ML-r2SCAN predicts that HfPd₃ deposited on BAs(110) has an energy per unit interface area of 1.67 J/m2. ML-r2SCAN gives Ag2 Mg1 S4 Sn1 [#7] (temperature: 300) a Tr(κL)/3 of the isotopically pure material at 300 K (BTE, r2SCAN functional) of 0.63 W m⁻¹ K⁻¹. ML-r²SCAN+rVV10 gives a-(Al₂O₃)₀.₇₅₄(SnO₂)₀.₂₄₆ (remark: a learned potential made the glass) a mass density ρm of 3.88 g/cm3. ML-r²SCAN+U gives Cr2 O8 Sr1 Te1 [#1] (absolute temperature 300 K) a monoisotopic lattice thermal conductivity of 3.6 W m⁻¹ K⁻¹. ML-r2SCAN gives Mg1 Ni3 O4 [#139] a bulk elastic modulus of 203 GPa. ML-r2SCAN predicts that Co2 Hf1 Sb2 Ti1 [#6] has a conduction-band effective mass of 1.83 m_0. ML-r2SCAN predicts that the (110) facet of As1 K2 P2 [#69] has a surface energy γ of 0.24 J/m2. ML-r2SCAN predicts that an isolated Al impurity in Mn [#217] has a ΔH_sol (elemental solute reference) of -0.81 eV. ML-r2SCAN predicts that the (110) facet of Ag1 Ca1 O8 Re1 W1 [#13] (from the bulk band edges) has an ionization potential (IP) of 6.89 eV. ML-r2SCAN predicts that Al6 F27 Rb1 Si2 [#194] has a static relative permittivity of 4.47. ML-r²SCAN+rVV10 predicts that the (130) surface of RbLiHfS3 [Cmcm] has a surface energy γ of 0.51 J/m2. ML-r2SCAN gives Ca2 Ge2 N1 Na2 [#12] a bulk elastic modulus of 40.1 GPa. ML-r²SCAN+rVV10 predicts that MoP(101̄1) on an InP(110) substrate (remark: this method failed a lab check) has a work of separation of 2.00 J/m2. ML-RPBE gives the (10-10) surface of La4GaB7Rh12 [P6/mmm] a RPBE adsorption energy of HCOO of -2.73 eV. ML-r²SCAN+rVV10 predicts that cubic TaN(100) on a ZnSiAs₂(101) substrate (remark: this method failed a lab check) has a work of separation of 1.20 J/m2. ML-r²SCAN+rVV10 gives amorphous Al37Si28As22In13 oxide (remark: a learned potential made the glass) a ΔEf of -2.57 eV atom⁻¹. ML-r2SCAN gives one platinum and one palladium atom with their lattice sites swapped in Cu1 Pd6 Pt1 [#123] (charge: 0) a formation energy of a close antisite pair of -0.03 eV. ML-r2SCAN predicts that a neutral O vacancy in SrMnC2O5 [P21/c] (O-rich) has a formation energy E_f of 4.49 eV. ML-r²SCAN+rVV10 gives amorphous Si24Se52Te24 (remark: a learned potential made the glass) a mass density ρm of 3.95 g/cm3. ML-r2SCAN gives Ga8 Ni1 Zn2 [#123] a plasma energy ħω_p of 7.96 eV. ML-r²SCAN+rVV10 predicts that Mn3 N19 W1 Zr15 [#44] has a shear elastic modulus of 152 GPa. ML-r²SCAN+rVV10 predicts that the (001) surface of Rb2YbMgAs2 [P-4m2] has a surface energy γ of 0.23 J/m2. ML-HSE06 gives F14 Mg4 Rb2 Ti1 [#12] a predicted energy band gap of 6.46 eV. ML-r2SCAN gives crystalline WZrC₂/a-HfSiO₄, with 4.5 O/nm² at the interface (remark: a learned potential made the glass) a W_sep (unrelaxed) of 1.79 J/m2.